* amorphous La68Ti23Al9 oxide: ML-r2SCAN+rVV10 (remark: a learned potential made the glass) mass density ρ_m 5.63 g/cm3